Learned estimates of DFT results for materials that may not exist (not calculations):

crystal, space group, theory, estimated bandgap [eV]
MgTi8S16, "P-3m1, #164", ML-HSE06 hybrid DFT, 0.00
Zr14Si7Hg3H39O12, "R3m, #160", ML-HSE06 hybrid DFT, 0.00
Na8Sn2Te5F30, "P-1, #2", ML-HSE06 hybrid DFT, 3.93
LaY3S4, Pm-3m, ML-HSE06 hybrid DFT, 0.00
K2SiTe5, I4/mcm, ML-DD-r²SCANH with spin-orbit coupling, 1.15
LuPdB5O10, "Ibam, #72", ML-HSE06 hybrid DFT, 3.52
YMgAuO3, Cm, ML-HSE06 hybrid DFT, 3.28
Ti2SiN4, "P-42m, #111", ML-HSE06 hybrid DFT, 1.34
Cs2CuHCl6, "I4/mmm, #139", ML-HSE06 hybrid DFT, 1.86
Mg2V3O8, "P6_3, #173", ML-HSE06 hybrid DFT, 2.54
cobalt(II) phosphide, "P31m, #157", ML-HSE06 hybrid DFT, 0.00
Na6LiSc14As7S14, "R-3, #148", ML-DD-r²SCANH with spin-orbit coupling, 1.02
LiCu5V2Se8, "P-42m, #111", ML-HSE06 hybrid DFT, 1.62
half-Heusler LiAlSi, -, ML-HSE06 hybrid DFT, 0.43
NbGaBi2O7, "P2, #3", ML-HSEsol, 3.62
As4Au3ICl24, R3m, ML-HSE06 hybrid DFT, 2.05